cubic AlAs (110) on an orthorhombic FeSe$_2$ (001) substrate by ML-r²SCAN+rVV10 with HSE06 band edges => band offset VBM(AlAs) − VBM(FeSe$_2$) -0.2 eV
cubic MgSe (100) on a cubic ErNiSb (110) substrate by ML-r²SCAN+rVV10 with HSE06 band edges (remark: 4f levels left out) => band offset VBM(MgSe) − VBM(ErNiSb) -2.1 eV
Ia-3 Dy2O3(110) on I4/mmm CaO2(001) by ML-r²SCAN+rVV10 with HSE06 band edges (remark: 4f levels left out) => band offset VBM(Dy$_2$O$_3$) − VBM(CaO$_2$) -0.1 eV
Pnma Sn2S3(101) on Fm-3m BaO(100) by ML-r²SCAN+rVV10 with HSE06 band edges => band offset VBM(Sn$_2$S$_3$) − VBM(BaO) 0.3 eV